A fitted model's guesses for known or invented materials.

We ran ML-DFT (r2SCAN) on crystalline Ti on amorphous HfSiO₄ (remark: a learned potential made the glass; this method failed a lab check) and found that its metal gate effective work function is 3.92 eV. We ran ML-DFT (r2SCAN) on Co₃Mo on amorphous ZrO₂ (remark: a learned potential made the glass; this method failed a lab check) and found that its metal gate effective work function is 4.31 eV. When crystalline Ru3Ba on amorphous HfO2 is calculated with ML-DFT (r2SCAN) (remark: a learned potential made the glass; this method failed a lab check), the metal gate effective work function is 3.48 eV. We ran ML-DFT (r2SCAN) on crystalline Hf₃CaN₄ on amorphous HfO₂, interfacial oxygen 4.5 nm⁻² (remark: a learned potential made the glass; this method failed a lab check) and found that its metal gate effective work function is 3.87 eV. We ran ML-DFT (r2SCAN) on CoPb on amorphous ZrO2 with 4.5 O/nm² between them (remark: a learned potential made the glass; this method failed a lab check) and found that its metal gate effective work function is 4.62 eV. When crystalline Ti₃VN₄ on amorphous HfO₂, interfacial oxygen 7 nm⁻² is calculated with ML-DFT (r2SCAN) (remark: a learned potential made the glass; this method failed a lab check), the metal gate effective work function is 5.42 eV. When MoPb on amorphous HfO2 is calculated with ML-DFT (r2SCAN) (remark: a learned potential made the glass; this method failed a lab check), the metal gate effective work function is 4.16 eV. When crystalline Hf₃NbC₄ on amorphous SiO₂ is calculated with ML-DFT (r2SCAN) (remark: a learned potential made the glass; this method failed a lab check), the metal gate effective work function is 4.02 eV.